Surrogate-model predictions

At the ML-r²SCAN+rVV10 level, RuB2 (001) (Pmmn) on top of Pd5B2 (100) (C2/c) shows a work per unit area to separate the interface into two free surfaces of 3.55 J/m2.
According to ML-r²SCAN+rVV10, the PdCoO2 (01−12)/Ti (0001) interface (remark: this method has passed no lab check, and failed one on pairs that react) has a reversible work per unit area to separate the interface into two free surfaces of 4.93 J/m2.
At the ML-r²SCAN+rVV10 level, CuZn(110) on Si-ended Mo5Si3(110) (W5Si3 structure) (remark: this method has passed no lab check, and failed one on pairs that react) shows a reversible work per unit area to separate the interface into two free surfaces of 2.59 J/m2.
At the ML-r²SCAN+rVV10 level, Ca3BN3 (110) (P4/mmm) on top of CaMoO4 (001) (I4_1/a) shows a work per unit area to separate the interface into two free surfaces of 1.04 J/m2.
At the ML-r²SCAN+rVV10 level, NdPt2 (100) (Fd-3m) on top of TiAl (110) (P4/mmm) shows a work per unit area to separate the interface into two free surfaces of 3.65 J/m2.
At the ML-r²SCAN+rVV10 level, Nb3Te (110) (Pm-3n) on top of Pd5B2 (100) (C2/c) shows a work per unit area to separate the interface into two free surfaces of 4.3 J/m2.
At the ML-r²SCAN+rVV10 level, the Mo-terminated Mo3Si (110)/Cu (111) interface (remark: this method has passed no lab check, and failed one on pairs that react) shows a reversible work per unit area to separate the interface into two free surfaces of 4.1 J/m2.
According to ML-r²SCAN+rVV10, LaZn (111) (Pm-3m) on top of WSi2 (001) (I4/mmm) has a work per unit area to separate the interface into two free surfaces of 2.97 J/m2.
At the ML-r²SCAN+rVV10 level, MgTe (10-10) (P6_3mc) on top of BiO2 (111) (C2/c) shows a work per unit area to separate the interface into two free surfaces of 1.55 J/m2.
At the ML-r²SCAN+rVV10 level, Fm-3m Rb2TeCl6(111) on P63mc InN(0001)A shows a work per unit area to separate the interface into two free surfaces of 0.71 J/m2.
At the ML-r²SCAN+rVV10 level, LiGa (111) (Fd-3m) on top of YOF (0001) (R-3m) (remark: this method failed a lab check: work of separation) shows a work per unit area to separate the interface into two free surfaces of 0.52 J/m2.
According to ML-r²SCAN+rVV10, NiSb (10-10) (P6_3/mmc) on top of Ag2F (10-10) (P-3m1) has a work per unit area to separate the interface into two free surfaces of 1.2 J/m2.
At the ML-r²SCAN+rVV10 level, Sc(0001) on ZrC(001) (rock salt structure) (remark: this method has passed no lab check, and failed one on pairs that react) shows a reversible work per unit area to separate the interface into two free surfaces of 2.85 J/m2.
According to ML-r²SCAN+rVV10, ZnSe (110) (F-43m) on top of In6S7 (100) (P2_1/m) has a work per unit area to separate the interface into two free surfaces of 0.6 J/m2.
At the ML-r²SCAN+rVV10 level, CaAg (010) (Cmcm) on top of Ho (0001) (P6_3/mmc) shows a work per unit area to separate the interface into two free surfaces of 1.54 J/m2.
At the ML-r²SCAN+rVV10 level, Re (0001) (P6_3/mmc) on top of Fe (110) (Im-3m) shows a work per unit area to separate the interface into two free surfaces of 5.43 J/m2.
According to ML-r²SCAN+rVV10, ZnGa2Se4 (100) (I-4) on top of NaCl (100) (Fm-3m) has a work per unit area to separate the interface into two free surfaces of 0.16 J/m2.
According to ML-r²SCAN+rVV10, ZrRu (110) (Pm-3m) on top of OsSi (110) (P2_13) (remark: this method failed a lab check: work of separation) has a work per unit area to separate the interface into two free surfaces of 4.88 J/m2.
According to ML-r²SCAN+rVV10, NiAl(110) on BaO(110) (rock salt structure) (remark: this method failed a lab check: a work of adhesion's change between two substrates) has a reversible work per unit area to separate the interface into two free surfaces of 1.32 J/m2.
At the ML-r²SCAN+rVV10 level, VN (100) (Fm-3m) on top of NaN3 (01-12) (R-3m) (remark: this method failed a lab check: work of separation) shows a work per unit area to separate the interface into two free surfaces of 0.58 J/m2.
At the ML-r²SCAN+rVV10 level, HfO2 (010) (Pbca) on top of LiZnN (110) (F-43m) shows a work per unit area to separate the interface into two free surfaces of 1.13 J/m2.
According to ML-r²SCAN+rVV10, NbO (110) (Pm-3m) on top of CaIn2P2 (10-10) (P6_3/mmc) (remark: this method failed a lab check: work of separation) has a work per unit area to separate the interface into two free surfaces of 1.07 J/m2.
According to ML-r²SCAN+rVV10, TiRu (110) (Pm-3m) on top of TaRuSb (110) (F-43m) (remark: this method failed a lab check: work of separation) has a work per unit area to separate the interface into two free surfaces of 4.75 J/m2.
At the ML-r²SCAN+rVV10 level, RbDyS2 (0001) (R-3m) on top of BaZnOS (011) (Cmcm) shows a work per unit area to separate the interface into two free surfaces of 0.7 J/m2.